Estimates, from a fitted model

# ML-estimated electron work function [electronvolts]; ML-estimated average volume per atom [Å³]
AsCeKSe5Tm: 3.85 27.1
Fe3O8Sr3Y: 3.37 13.39
Ca3FeO (calcium iron oxide): 2.57 23.0
ZrB (zirconium boride): 3.63 13.51
TeAs2: 4.72 25.0
CuSm(ZrSe3)2: 4.79 23.3
Li2Ga2ReTe6 (lithium gallium rhenium telluride): 4.74 28.0
MgSnTe3 (magnesium tin telluride): 5.12 31.9
DyS3: 5.08 20.9
intermetallic Ni2Mo: 5.19 12.23
ordered Hg0.4Cd0.2Zn0.4Se (space group I-4m2): 5.00 25.9
MoGe (molybdenum germanide): 4.74 15.20
intermetallic LaCd2: 3.72 26.6
ZrS0.57Se1.43: 5.28 24.4
Ba0.07Sr0.93O6 (barium strontium oxide): 5.19 15.15
Cd0.84Zn0.16Te (cadmium zinc telluride): 5.01 32.6
Zn3BaO (zinc barium oxide): 3.21 18.28
Pr0.8Mg0.2B6 (praseodymium magnesium boride): 2.93 9.82
Nb2GeTe4: 4.48 26.1
BaHfZrFeO6: 3.51 13.01
Zr0.6Hf0.4C0.91 (space group Fm-3m): 3.96 13.15
intermetallic CeAl6: 3.72 19.77
CaNd2SiB12: 3.24 11.02
Cd(BeAs)2: 4.69 16.80
GaSiSe: 5.05 22.9
Sr3Ca2Si2N6: 3.19 15.60
CrS6Au2: 5.54 20.5
intermetallic Eu0.99Ca0.01: 2.50 48.4
intermetallic Mo0.75Ti0.25: 4.46 15.66
V0.966Rh0.084Al1.944Si0.006 (vanadium rhodium aluminum silicide): 4.63 14.69
La0.14Ca0.86B6 (lanthanum calcium boride): 2.78 10.26
InTe2 (indium telluride) (space group P-3m1): 4.97 31.7